Surrogate-model predictions

When R-3m SrNiF6(11-20) on R-3m LiRhO2(10-14) is calculated with ML-estimated r2SCAN+rVV10, the ideal work of separation (W_sep) is 1.81 J m-2.

When P63/mmc Pt2B(0001) on Fm-3m Pd(111) is calculated with ML-estimated r2SCAN+rVV10, the ideal work of separation (W_sep) is 3.64 J m-2.

When Fd-3m Ge(110) on Pm-3m TlBr(100) is calculated with ML-estimated r2SCAN+rVV10, the ideal work of separation (W_sep) is 0.3 J m-2.

We ran ML-estimated r2SCAN+rVV10 on the tetragonal Pt₃Ge(112)/tetragonal Si₃Ge(112) [diamond structure (110)] interface (remark: this method failed a lab check: work of separation) and found that its ideal work of separation (W_sep) is 3.41 J m-2.

When Fm-3m SrO(100) on R-3m Sr2NBr(10-11) is calculated with ML-estimated r2SCAN+rVV10, the ideal work of separation (W_sep) is 0.33 J m-2.

When the cubic VN(100)/B2 HoMg(100) interface is calculated with ML-estimated r2SCAN+rVV10, the ideal work of separation (W_sep) is 2.59 J m-2.

When the rock-salt NdTe(100)/tetragonal Mo₅Si₃(100) interface is calculated with ML-estimated r2SCAN+rVV10, the ideal work of separation (W_sep) is 2.15 J m-2.

We ran ML-estimated r2SCAN+rVV10 on I4/mmm Gd2BiO2(001) on Im-3m Ta(111) and found that its ideal work of separation (W_sep) is 3.14 J m-2.

When the cubic Sc₃InN(100)/cubic CoSi(100) interface is calculated with ML-estimated r2SCAN+rVV10, the ideal work of separation (W_sep) is 3.68 J m-2.

We ran ML-estimated r2SCAN+rVV10 on the CsCl-type NdHg(100)/tetragonal Ti₅Se₄(110) interface and found that its ideal work of separation (W_sep) is 1.7 J m-2.

We ran ML-estimated r2SCAN+rVV10 on the fcc Cu(100)/L12 Ni₃Si(110) interface and found that its ideal work of separation (W_sep) is 4.18 J m-2.

When the cubic SrHg(110)/hexagonal Ru(101̄1) interface is calculated with ML-estimated r2SCAN+rVV10, the ideal work of separation (W_sep) is 2.59 J m-2.

When the cubic MgAg(100)/CdSb-type ZnAs(100) interface is calculated with ML-estimated r2SCAN+rVV10 (remark: this method failed a lab check: work of separation), the ideal work of separation (W_sep) is 1.33 J m-2.

We ran ML-estimated r2SCAN+rVV10 on Fm-3m HfO2(111) on R-3m RbLuSe2(11-20) and found that its ideal work of separation (W_sep) is 0.87 J m-2.

We ran ML-estimated r2SCAN+rVV10 on the trigonal Ti₃O(101̄1)/fcc Au(110) interface and found that its ideal work of separation (W_sep) is 4.33 J m-2.

When the cubic YB₆(111)/cubic NdSe(100) interface is calculated with ML-estimated r2SCAN+rVV10, the ideal work of separation (W_sep) is 1.34 J m-2.